Approximate values: calculated results with some random noise added.

Applied to the point defect F(i) in InGaZnO4 (P2/m, long-range-ordered alloy) (remark: F_i can rearrange into a lower defect), approximate hybrid DFT (HSE06) gives the trap depth Ec − Et (1-/0) as about 2.1 eV.
We report the approximate hybrid DFT (HSE06) trap depth Ec − Et (3-/2-) for the (F(i)–V(Si)) defect complex in 4H-SiC (P63mc) (remark: v_Si–F_i can rearrange into a lower defect) as -0.09 eV.
System: the (Li(Al)–Ga(Al)) defect complex in AlN; functional: approximate hybrid DFT (HSE06); trap depth Ec − Et (0/1+): 4.72 eV.
Based on approximate hybrid DFT (HSE06), the trap depth Ec − Et (1-/0) for the (N(i)–C(Si)) defect complex in Si is estimated at 0.1 eV.
We consider the (Li(i)–B(Si)) defect complex in alpha-quartz SiO2 (P3221), for which the approximate hybrid DFT (HSE06) trap depth Ec − Et (0/1+) is about 6.62 eV.
With the approximate hybrid DFT (HSE06) functional, the trap depth Ec − Et (0/1+) for the (C(i)–Sn(C)) defect complex in cubic diamond (C) (remark: Sn_C–C_i(+1) may not be converged; Sn_C–C_i(0) may not be converged) works out to 4.2 eV.
In this work, the trap depth Ec − Et (1+/2+) for the (V(O)–Al(Ti)) defect complex in tetragonal SrTiO3 (remark: sensitive to the host's soft mode; the perfect host can distort, which the reference lacks) at the approximate hybrid DFT (HSE06) level is 2.7 eV.
Going by approximate hybrid DFT (HSE06), the trap depth Ec − Et (3-/2-) for Be on B's site next to a vacancy of B in cubic BAs (F-43m) should be -0.3 eV.
In this work, the trap depth Ec − Et (1-/0) for the point defect Ti(W) in 2H-WSe2 at the approximate hybrid DFT (HSE06) level is about 0.82 eV.
[approximate hybrid DFT (HSE06)] The trap depth Ec − Et (3-/2-) for the (V(Ca)–V(Ca)) defect complex in fluorite CaF2 (remark: the host may rearrange around v_Ca–v_Ca(-2); v_Ca–v_Ca(-3) may not be converged) is 6.12 eV.
